Estimates for ideal, clean interfaces

compound; theory; remark; interfacial work of separation [J/m²]
palladium silicide (11-21)/silver cobalt oxide (0001) junction; ML-predicted r2SCAN+rVV10; this method failed a lab check: work of separation; 2.32
I4/mmm TiGa3(101) on P21/c ZrO2(11-1); ML-predicted r2SCAN+rVV10; this method failed a lab check: work of separation; 1.1